Surrogate-model predictions

crystal; symmetry; case; theory; result
wurtzite ZnO; P63mc; Ga on Zn's site next to interstitial O; ML-estimated HSE06 hybrid DFT; binding energy (neutral defects, positive means attraction) -0.05 eV
gallium(III) nitride; -; B-Na pair (B_Ga–Na_Ga); ML-estimated HSE06 hybrid DFT; binding energy (B_Ga^{0} + Na_Ga^{1-} → (B_Ga–Na_Ga)^{1-}, positive means attraction) 0.78 eV
orthorhombic yttrium trifluoride; -; Sb hopping between interstitial positions, 3+ charge state; surrogate HSE06 hybrid DFT; migration barrier 1.7 eV
cubic calcium difluoride; -; Hf-K pair (Hf_Ca–K_i); surrogate HSE06 hybrid DFT; binding energy (EF = Ev + Eg/2, positive means attraction) -0.62 eV